Estimates, from a fitted model

# ML-estimated fundamental gap [electron-volts]; ML-estimated volume per atom V₀ [Å³]
Lu₀.₄Er₀.₆VO₄ 3.65 13.06
La₃InCuS₇ 2.35 23.4
Sr2MgO2Ni2S2 (space group I4/mmm) 1.05 16.06
CsLuHgTe₃ 1.71 36.2
KFe₂TbO₅ 1.81 12.61
Bi₂Te₂.₄₆Se₀.₅₄ 0.23 32.9
Zn1.1Ga1.8Ge0.095Si0.005O4 (space group Fd-3m) 4.53 10.34
FeCoSe₂O₈ 2.20 12.77